Task: estimate the ML-r2SCAN+rVV10 and r2SCAN result for SrCaZnP2 in Cmc21.
Answer: average longitudinal optical (LO) phonon energy 34.7 meV

Q: What does ML-DFT (r2SCAN) give for LiY6Al3S14 in P3?
A: The average longitudinal optical (LO) phonon energy is 37.9 meV.

Q: What does ML-DFT (r2SCAN) give for Sr2YbF7 in P21/c?
A: The average longitudinal optical (LO) phonon energy is 45.9 meV.

Q: What does ML-DFT (r2SCAN) give for LiK(BrO2)2 in Fdd2?
A: The average longitudinal optical (LO) phonon energy is 36.0 meV.

Task: estimate the ML-r2SCAN+rVV10 and r2SCAN result for Co(C4H4N2)(OCN) in P21.
Answer: average longitudinal optical (LO) phonon energy 44.2 meV

Q: What does ML-DFT (r2SCAN) give for CaTi2O5 in P3?
A: The average longitudinal optical (LO) phonon energy is 81.0 meV.

Task: estimate the ML-DFT (r2SCAN) result for La5Sc11O24 in P1.
Answer: average longitudinal optical (LO) phonon energy 70.5 meV

Q: What does ML-DFT (r2SCAN) give for BaBiO(BO3) in Pnma?
A: The average longitudinal optical (LO) phonon energy is 45.5 meV.

Task: estimate the ML-r2SCAN+rVV10 and r2SCAN result for Ba2ZnAs2 in Ibam.
Answer: average longitudinal optical (LO) phonon energy 21.4 meV

Q: What does ML-DFT (r2SCAN) give for SrZn2O3 in Immm?
A: The average longitudinal optical (LO) phonon energy is 56.2 meV.

Q: What does ML-DFT (r2SCAN) give for PuZr3W4S16 in I41/a?
A: The average longitudinal optical (LO) phonon energy is 28.0 meV.

Task: estimate the ML-DFT (r2SCAN) result for Sr2RhAsO6 in P21/c.
Answer: average longitudinal optical (LO) phonon energy 59.2 meV

Q: What does ML-DFT (r2SCAN) give for strontium scandate in Cmcm?
A: The average longitudinal optical (LO) phonon energy is 74.7 meV.

Q: What does ML-DFT (r2SCAN) give for Ba3SrAl2WO10 in C2/c?
A: The average longitudinal optical (LO) phonon energy is 52.6 meV.

Q: What does ML-r2SCAN+rVV10 and r2SCAN give for SrBr2F8 in I-4?
A: The average longitudinal optical (LO) phonon energy is 35.8 meV.

Q: What does ML-r2SCAN+rVV10 and r2SCAN give for K6SCl4 in P4/mnc?
A: The average longitudinal optical (LO) phonon energy is 26.3 meV.

Q: What does ML-r2SCAN+rVV10 and r2SCAN give for calcium hydride iodide in P4/nmm?
A: The average longitudinal optical (LO) phonon energy is 44.6 meV.

Q: What does ML-DFT (r2SCAN) give for Ag2MgSnS4 in I-4?
A: The average longitudinal optical (LO) phonon energy is 35.4 meV.

Q: What does ML-DFT (r2SCAN) give for LaYbO3 in Pnma?
A: The average longitudinal optical (LO) phonon energy is 55.8 meV.

Q: What does ML-DFT (r2SCAN) give for NaSr3Be3(YO3)3Cl4 in C2/c?
A: The average longitudinal optical (LO) phonon energy is 46.0 meV.

Task: estimate the ML-DFT (r2SCAN) result for Ba2Hf3ZrPbO12 in Pc.
Answer: average longitudinal optical (LO) phonon energy 60.5 meV

Task: estimate the ML-DFT (r2SCAN) result for Na3CrO4F in Cm.
Answer: average longitudinal optical (LO) phonon energy 42.8 meV

Q: What does ML-DFT (r2SCAN) give for SrAlGeH in P3m1?
A: The average longitudinal optical (LO) phonon energy is 40.8 meV.

Q: What does ML-DFT (r2SCAN) give for YInH3I3O6 in P21?
A: The average longitudinal optical (LO) phonon energy is 38.5 meV.